{"formula": "Ba6Sr5CaCu8Pt", "sg": "P63/mmc", "xc": "ML-r2SCAN", "minimum unscreened ħω_p over polarizations [eV]": 1.85}
{"formula": "yttrium tin selenide YSnSe3", "sg": "P21/m", "xc": "ML-r2SCAN+rVV10", "minimum unscreened ħω_p over polarizations [eV]": 1.03}
{"formula": "barium iridium sulfide Ba2IrS", "sg": "R-3m", "xc": "ML-r2SCAN", "minimum unscreened ħω_p over polarizations [eV]": 1.03}
{"formula": "MgGeBi2", "sg": "P3m1", "xc": "ML-r2SCAN+rVV10", "minimum unscreened ħω_p over polarizations [eV]": 2.07}
{"formula": "K2La6AlCu16Si3Sn12", "sg": "C2/m", "xc": "ML-r2SCAN", "minimum unscreened ħω_p over polarizations [eV]": 1.62}
{"formula": "Sm8VHgTe3S2", "sg": "P4/mmm", "xc": "ML-r2SCAN+rVV10", "minimum unscreened ħω_p over polarizations [eV]": 1.66}
{"formula": "VNb6Sb", "sg": "Amm2", "xc": "ML-r2SCAN", "minimum unscreened ħω_p over polarizations [eV]": 2.99}
{"formula": "La2CrPt3Ga4 intermetallic", "sg": "P-4m2", "xc": "ML-r2SCAN", "minimum unscreened ħω_p over polarizations [eV]": 2.00}
{"formula": "Sc3Ga5Pt6Rh2 intermetallic", "sg": "R3m", "xc": "ML-r2SCAN", "minimum unscreened ħω_p over polarizations [eV]": 2.72}
{"formula": "scandium gold silicide Sc3AuSi3", "sg": "C2/m", "xc": "ML-r2SCAN", "minimum unscreened ħω_p over polarizations [eV]": 1.94}
{"formula": "BaYIn4Ga3Ge", "sg": "P-4m2", "xc": "ML-r2SCAN", "minimum unscreened ħω_p over polarizations [eV]": 2.30}
{"formula": "Ni2FeIr", "sg": "I-4m2", "xc": "ML-r2SCAN", "minimum unscreened ħω_p over polarizations [eV]": 3.76}
{"formula": "Zr6TaZn3GaSb4", "sg": "P21/m", "xc": "ML-r2SCAN", "minimum unscreened ħω_p over polarizations [eV]": 1.85}
{"formula": "strontium zinc silicide SrZn4Si2", "sg": "Cmmm", "xc": "ML-r2SCAN", "minimum unscreened ħω_p over polarizations [eV]": 4.97}
{"formula": "CaMgIn4", "sg": "Immm", "xc": "ML-r2SCAN", "minimum unscreened ħω_p over polarizations [eV]": 4.46}
{"formula": "SrMn2Au3 intermetallic", "sg": "P6/mmm", "xc": "ML-r2SCAN", "minimum unscreened ħω_p over polarizations [eV]": 4.16}
{"formula": "La8Sc2In intermetallic", "sg": "C2/m", "xc": "ML-r2SCAN", "minimum unscreened ħω_p over polarizations [eV]": 2.02}
{"formula": "Gd3AsSe2", "sg": "Immm", "xc": "ML-r2SCAN+rVV10", "minimum unscreened ħω_p over polarizations [eV]": 3.83}
{"formula": "ordered YAs0.8P0.2", "sg": "I4/m", "xc": "ML-r2SCAN", "minimum unscreened ħω_p over polarizations [eV]": 1.85}
{"formula": "Nb5Pt4", "sg": "P63/mcm", "xc": "ML-r2SCAN", "minimum unscreened ħω_p over polarizations [eV]": 2.51}
{"formula": "calcium ruthenium indium carbide Ca2Ru2In2C", "sg": "C2/m", "xc": "ML-r2SCAN", "minimum unscreened ħω_p over polarizations [eV]": 2.42}
{"formula": "La2Mg5Ga3 intermetallic", "sg": "Ibam", "xc": "ML-r2SCAN", "minimum unscreened ħω_p over polarizations [eV]": 2.50}
{"formula": "Al2NiRu6 intermetallic", "sg": "P-1", "xc": "ML-r2SCAN", "minimum unscreened ħω_p over polarizations [eV]": 2.59}
{"formula": "titanium tin antimonide Ti3SnSb", "sg": "P21/m", "xc": "ML-r2SCAN+rVV10", "minimum unscreened ħω_p over polarizations [eV]": 1.64}